Machine-learning estimates, not calculations

Q: What does ML-predicted hybrid DFT (HSE06) give for the carbon–lithium complex (C_i–Li_i) in zinc monoxide (ZnO) (remark: shallow levels aren't counted)?
A: The (+/2+) thermodynamic transition level above the valence band edge is 1.14 eV.

Q: What does ML-predicted hybrid DFT (HSE06) give for the boron–copper complex (B_Si–Cu_Si) in sinoite (disilicon dinitride oxide) (remark: shallow levels aren't counted)?
A: The (2-/-) thermodynamic transition level above the valence band edge is 2.03 eV.

Task: estimate the ML-estimated hybrid DFT (HSE06) result for In on Al's site next to interstitial Cu in theta-Al2O3 in C2/m (remark: shallow levels aren't counted).
Answer: (2+/3+) thermodynamic transition level above the valence band edge 0.34 eV

Task: estimate the ML-hybrid DFT (HSE06) result for the niobium–nickel complex (Nb_Hf–Ni_i) in monoclinic hafnium dioxide in P2_1/c, no. 14 (remark: shallow levels aren't counted).
Answer: (0/+) thermodynamic transition level above the valence band edge 3.69 eV